Learned estimates of DFT results for possibly hypothetical materials (not first-principles results).

We ran ML-r2SCAN meta-GGA on the Sc–Ta antisite pair in ScSiTaO₆ (space group P4₂nm, tetragonal) (charge: 0) and found that its ΔE for site exchange of a nearby atom pair is 0.33 eV. When the Ca–Ni antisite pair in CaNiTiO₄ (space group Pnma, orthorhombic) (charge: 0) is calculated with ML-r2SCAN meta-GGA, the ΔE for site exchange of a nearby atom pair is 1.41 eV. When the Al–Nb antisite pair in BaSrNbAlO₆ (space group P6₃mc, hexagonal) (charge: 0) is calculated with ML-r2SCAN meta-GGA, the ΔE for site exchange of a nearby atom pair is 0.72 eV. When the Cd–Sr antisite pair in SrHg₂Cd₂Se₅ (space group I4̄m2, tetragonal) (charge: 0) is calculated with ML-r2SCAN+rVV10, the ΔE for site exchange of a nearby atom pair is 0.60 eV. When the Ag–Zn antisite pair in BeZn₂Ag₆Br₁₂ (space group Pnma, orthorhombic) (charge: 0) is calculated with ML-r2SCAN meta-GGA, the ΔE for site exchange of a nearby atom pair is 0.69 eV. We ran ML-r2SCAN+rVV10 on Tl and S on each other's sites in Tl2S (space group P31m) (charge: 0) and found that its ΔE for site exchange of a nearby atom pair is 2.02 eV. We ran ML-r2SCAN meta-GGA on the Pd–Ga antisite pair in ErPd₂Ga (space group Pnma, orthorhombic) (charge: 0) and found that its ΔE for site exchange of a nearby atom pair is 1.18 eV. We ran ML-r2SCAN meta-GGA on the Sr–Nd antisite pair in SrNd₂O₄ (space group P4₂/mnm, tetragonal) (charge: 0) and found that its ΔE for site exchange of a nearby atom pair is 0.76 eV.